Approximate values from a learned model for real and hypothetical materials (not first-principles results)

Formula, Functional, Remark, Band offset VBM(film) − VBM(substrate) [eV]
cubic KMgF₃(110)/cubic PbSe(100) heterojunction, ML-r2SCAN+rVV10 with HSE06 band edges, -, -6.1
cubic ZnS(110)/antiperovskite Na₃OCl(100) heterojunction, ML-r2SCAN+rVV10 with HSE06 band edges, -, 0.3
C2/c Y2SiO5(20-1) on P4mm BaTiO3(100), ML-r2SCAN+rVV10 with HSE06 band edges, -, -0.4
cubic CaS(100)/cubic TiNiSn(110) heterojunction, ML-r2SCAN+rVV10 with HSE06 band edges, -, -2.3
"cubic BaS(100)/cuprite Cu₂O(110) heterojunction, fit 3", ML-r2SCAN+rVV10 with HSE06 band edges, -, -0.8
mullite-type Bi₂Al₄O₉(001)/cubic LuNiSb(100) heterojunction, ML-r2SCAN+rVV10 with HSE06 band edges, -, -3.0
rock-salt KH(100)/tetragonal SnO₂(110) heterojunction, ML-r2SCAN+rVV10 with HSE06 band edges, -, 2.5
R-3m RbHoS2(10-14) on Imma Zn2SnO4(010) [spinel (110)], ML-r2SCAN+rVV10 with HSE06 band edges, 4f levels left out, 1.2
γ-Bi₂MoO₆(100)/cubic SrTiO₃(110) heterojunction, ML-r2SCAN+rVV10 with HSE06 band edges, -, -0.1
cubic CsF(100)/cubic GaSb(100) heterojunction, ML-r2SCAN+rVV10 with HSE06 band edges, -, -5.0
rhombohedral PrAlO₃(01-12)/PbFCl-type NdSF(001) heterojunction, ML-r2SCAN+rVV10 with HSE06 band edges, 4f levels left out, -0.4
trigonal Er₂O₂Se(0001)/tetragonal Bi₂O₂Se(103) heterojunction, ML-r2SCAN+rVV10 with HSE06 band edges, 4f levels left out, 0.4